Predictions of a model fitted to DFT for possibly hypothetical materials (not first-principles results).

When Rb<sub>2</sub>S<sub>3</sub> (110) [Cmc2<sub>1</sub>] on top of MnPS<sub>3</sub> (001) [C2/m] is calculated with ML-r2SCAN+rVV10 with HSE06 band edges, the valence band offset E<sub>v</sub>(Rb<sub>2</sub>S<sub>3</sub>) − E<sub>v</sub>(MnPS<sub>3</sub>) is 1.86 eV.

When AlF<sub>3</sub> (0001) [R-3c] on top of MgB<sub>9</sub>N (0001) [R-3m] is calculated with ML-r2SCAN+rVV10 with HSE06 band edges, the valence band offset E<sub>v</sub>(AlF<sub>3</sub>) − E<sub>v</sub>(MgB<sub>9</sub>N) is -6.22 eV.

We ran ML-r2SCAN+rVV10 with HSE06 band edges on AgCoO<sub>2</sub> (10-12) [P6<sub>3</sub>/mmc] on top of HfSe<sub>2</sub> (0001) [P-3m1] and found that its valence band offset E<sub>v</sub>(AgCoO<sub>2</sub>) − E<sub>v</sub>(HfSe<sub>2</sub>) is -0.75 eV.

When Pm-3m ScF3(110) on Pm-3m SrTiO3(110) is calculated with ML-r2SCAN+rVV10 with HSE06 band edges, the valence band offset E<sub>v</sub>(ScF<sub>3</sub>) − E<sub>v</sub>(SrTiO<sub>3</sub>) is -3.33 eV.

When Ca<sub>3</sub>Ti<sub>2</sub>O<sub>7</sub> (110) [Cmc2<sub>1</sub>] on top of Ca<sub>3</sub>PN (110) [Pm-3m] is calculated with ML-r2SCAN+rVV10 with HSE06 band edges, the valence band offset E<sub>v</sub>(Ca<sub>3</sub>Ti<sub>2</sub>O<sub>7</sub>) − E<sub>v</sub>(Ca<sub>3</sub>PN) is -3.65 eV.

We ran ML-r2SCAN+rVV10 with HSE06 band edges on BaTe (100) [Fm-3m] on top of Si (110) [Fd-3m], lattice match 3 and found that its valence band offset E<sub>v</sub>(BaTe) − E<sub>v</sub>(Si) is -0.97 eV.

We ran ML-r2SCAN+rVV10 with HSE06 band edges on MgCl<sub>2</sub> (0001) [P-3m1] on top of LaAlO<sub>3</sub> (110) [Pm-3m] and found that its valence band offset E<sub>v</sub>(MgCl<sub>2</sub>) − E<sub>v</sub>(LaAlO<sub>3</sub>) is -1.77 eV.

When P-4m2 AlInP2(100) [zincblende (110)] on F-43m GaAs(100), fit 2 is calculated with ML-r2SCAN+rVV10 with HSE06 band edges, the valence band offset E<sub>v</sub>(AlInP<sub>2</sub>) − E<sub>v</sub>(GaAs) is -0.58 eV.